# Approximate values from a learned model for real and hypothetical materials

According to ML-r²SCAN, Na2Si2O5 [Pbcm] has an estimated band gap of 5.1 eV.
According to ML-r²SCAN, NbC on GaN(10-10) has an interface energy of 1.4 J/m².
At the ML-r2SCAN with HSE06 band edges level, an aluminum atom occupying a magnesium lattice site in Mg2ZnP2 [P3m1] (remark: further charges may be stable) shows a transition level above valence band (+1/0) of 1.6 eV.
According to ML-r2SCAN+rVV10, AgSi2CuS4 [Pmn21] has an electron effective mass of 0.5 m_e.
According to an ML model of a dielectric-dependent hybrid+SOC, the AgNbO3/LaAl0.25In0.75O3 heterojunction on KTaO3(001) (remark: this method failed a lab check) has an electron barrier from the first layer into the second of 2.5 eV.
According to ML-r²SCAN, HfO2 with a crystalline Al3IrC4 overlayer (remark: a learned potential made the glass; this method failed a lab check) has an effective work function of 3.8 eV.
At the ML-r2SCAN+rVV10 level, glassy Zn–Si–Ga–In–O (17.48 at.% Zn, 14.23 at.% Si, 8.13 at.% Ga, 0.81 at.% In and 59.35 at.% O) (remark: a learned potential made the glass) shows a formation energy of -2.2 eV/atom.
According to ML-r²SCAN, the (30-1) face of ordered Ga0.6In0.4Sb [C2] has a surface energy of 0.5 J/m2.